Estimates, from a fitted model

# ML-estimated volume per atom [Å³]; ML-estimated melting point [K]; ML-estimated bulk modulus [GPa]
Er₆CoGe₂S₁₄ = 20 1552 73
FeInRu2 = 14.9 1596 195
V₂H = 9.8 1601 175
CdSb₂S₆ = 23 862 34.1
HoSiO = 16.8 2080 114
Mn3FeOF7 = 12.1 1206 89
Fe₆O₁₃ = 10.4 1275 105
PbTiSeO₆ = 13.4 1205 99